Estimates, from a fitted model

Columns: ML-estimated thermal conductivity λ [W/(m K)]; ML-estimated polycrystalline bulk modulus [GPa]; ML-estimated average volume per atom [Å³]; ML-estimated melting point [kelvin]; ML-estimated Debye θ [K]
lithium ytterbium sulfide (LiYbS₂) 2.70, 61, 19.59, 1700, 304
Rb₀.₇₅K₀.₂₅F 1.57, 29, 21.7, 1000, 245
Li3Cd3InSb4 1.85, 39, 25.6, 880, 212
CoHg6Se7 0.60, 50, 26.2, 940, 145
CaCd₆Sr₂Sb₆ 1.26, 42, 29.4, 1100, 197
cubic Ho₁.₉₈Mn₀.₀₂O₃ (Ia3̄) 8.4, 150, 14.79, 2600, 390
Ca₀.₄Sr₀.₆F₂ 3.95, 72, 15.11, 1600, 409
Ho₂Cs₃I₆Cl₃ 0.423, 14, 41.0, 1000, 120
PtSr 38.4, 65, 26.0, 1700, 195
CaNaSb 2.18, 33, 29.2, 1300, 267
As12Co2Ti (C2/c) 3.21, 110, 17.71, 1100, 397
B2Ba2Ge2O17Si4 2.23, 100, 12.77, 1700, 517
AgS₂ 9.1, 59, 19.64, 860, 238
chromium diarsenide (CrAs₂) 6.4, 120, 16.08, 1300, 431
Nd3Al5O12 8.3, 180, 11.36, 2100, 631
Mn₂EuNa₄Si₂P₆ 2.14, 44, 21.5, 1300, 313